Estimates, from a fitted model

# ML-estimated band gap [eV]; ML-estimated total thermal conductivity [W/(m K)]
La<sub>0.5</sub>Bi<sub>1.5</sub>S<sub>3</sub> (C2/m, No. 12), 0.95 0.65
Fe<sub>0.98</sub>In<sub>0.02</sub>O, 1.53 5.4
KLu<sub>7</sub>Se<sub>11</sub>, 1.92 1.78
SbBiSe<sub>2</sub>O, 0.69 0.98
Mg<sub>3</sub>Te<sub>2</sub>S, 3.48 3.66
Ca<sub>0.9988</sub>Sr<sub>0.0012</sub>SiO<sub>3</sub>, 7.32 3.32
Ba<sub>0.94</sub>Sn<sub>0.06</sub>Nb<sub>2</sub>O<sub>6</sub>, 3.44 1.77
Ag0.1Cu0.88InSe0.03Te1.97 (I-42d), 0.94 2.46